Within ML-r2SCAN, As3Be2K (space group P2_1, no. 4) is found to have an electron effective mass m* of 0.57 m0.

Within ML-r2SCAN, Si(110) with a Mo3Ge overlayer is found to have an interfacial energy γ of 1.00 J/m2.

Within ML-HSE06, BiK2NpO6 (space group Fm-3m, no. 225) is found to have a predicted E_gap of 2.19 eV.

BrClF2HgK2 (space group P6_3/m, no. 176) was studied in ML-r2SCAN, where its predicted E_gap equals 2.92 eV.

Hf5NSn3 (space group C2/m, no. 12) was studied in ML-PBEsol, where its shear elastic modulus equals 69 GPa.

a (100)-oriented C18H16ZnN14O2 surface (space group P-1, no. 2) (from the bulk band edges) was studied in ML-HSE06, where its ionization potential equals 6.77 eV.

Within ML-r²SCAN+rVV10 with HSE06 band edges, an Al(111) contact to 1L PtSe2 (remark: this method failed a lab check) is found to have a Schottky barrier to the conduction band of 0.83 eV.

amorphous Hf44Al30La26 oxide was studied in ML-r²SCAN+rVV10 (remark: a learned potential made the glass), where its formation energy relative to the pure elements equals -3.62 eV per atom.

Ga6NiSi4Y2 (space group R-3m, no. 166) was studied in ML-r2SCAN, where its plasma frequency equals 4.05 eV.

Within ML-r²SCAN+rVV10, amorphous Ge23Sb19Si29O29 (remark: a learned potential made the glass) is found to have a mass density of 4.32 g cm⁻³.

Within ML-r2SCAN, Fe2Mn3Sb (space group P-3m1, no. 164) is found to have a bulk modulus B_0 of 100 GPa.

a (001)-oriented C2S3Y7 surface (space group I4/mmm, no. 139) was studied in ML-r2SCAN, where its ΔE_CO* (r2SCAN) equals -3.03 eV.